Surrogate-model predictions

When mobile interstitial Sb with charge +5 in BeO [P63mc] (wurtzite) is calculated with surrogate HSE06, the activation energy for migration is 4.08 eV.
We ran surrogate HSE06 on a complex of Fe on the Ga site and an Y_Ga substitution in β-Ga2O3 and found that its binding energy in the neutral charge state is 0.06 eV.
When Si_O–V_O pair in the +2 charge state in polar orthorhombic HfO2 is calculated with ML-r2SCAN, the migration energy is 1.91 eV.
We ran estimated HSE06 on one C atom in place of a host Si atom with Te at a site normally held by Si as its nearest neighbour in 3C-SiC and found that its pair binding energy (C_Si(0) + Te_Si(+2) + e⁻ → C_Si–Te_Si(+1)) is 0.35 eV.
When Ca occupying one In site next to La on the In sublattice in bixbyite In2O3 [Ia-3] is calculated with estimated HSE06, the binding energy, neutral complex from neutral partners is 0.34 eV.
When one La atom in place of a host Al atom with Cd at a site normally held by Al as its nearest neighbour in α-Al2O3 is calculated with estimated HSE06, the binding energy with pair and constituents neutral is 0.62 eV.
When As_O + V_O complex, q = +1 in Y2O3 [Ia-3] (bixbyite) is calculated with surrogate r2SCAN, the activation energy for migration is 2.11 eV.
When a complex of nickel on the silicon site and phosphorus at a silicon site in orthorhombic Si2N2O is calculated with ML-estimated HSE06, the binding energy, neutral complex from neutral partners is 5.55 eV.
We ran ML-predicted HSE06 on Pd(i), q = +3 in hafnon, HfSiO4 and found that its hopping barrier for long-range diffusion is 0.96 eV.
When diffusing S interstitials in charge state -2 in MgO (rock-salt) is calculated with surrogate r2SCAN, the diffusion barrier is 1.6 eV.
We ran surrogate HSE06 on P at an O site beside Ca replacing a Ti atom in anatase TiO2 (remark: shallow levels aren't counted) and found that its transition level above valence band (0/-3) is 2.96 eV.
When a nearest-neighbor pair of a beryllium atom at an interstitial site and carbon replacing an oxygen atom in rutile GeO2 [P42/mnm] is calculated with ML-HSE06 (remark: shallow levels aren't counted), the +1/0 ionization level above the VBM is 1.76 eV.
We ran ML-predicted HSE06 on phosphorus substituting for gallium next to substitutional sulfur on the nitrogen sublattice in wurtzite GaN [P63mc] and found that its binding energy (positive if they attract) (Fermi level at the conduction band's bottom) is 0.91 eV.
We ran estimated HSE06 on Hf at a Ga site next to a H_i interstitial in CuAu-type InGaAs2 (an ordered alloy) and found that its binding energy (positive if they attract) (between neutral defects) is 0.1 eV.
When Zr on Al's site next to interstitial K in wurtzite AlN is calculated with ML-estimated HSE06, the binding energy (positive if they attract) (between neutral defects) is 1.52 eV.
We ran ML-HSE06 on the Al_Sn-Mg_Sn pair in rutile SnO2 and found that its E_B (neutral) is 1.01 eV.